Output of a DFT surrogate.

| Compound | Method | Remark | n-type Schottky barrier height [eV] |
|---|---|---|---|
| ScNi2/Si (111) contact, with Al segregation | ML-r2SCAN with HSE06 band edges | this method failed a lab check | 0.45 |
| ScB12/CdS (10-10) contact | ML-r2SCAN with HSE06 band edges | this method failed a lab check | -0.02 |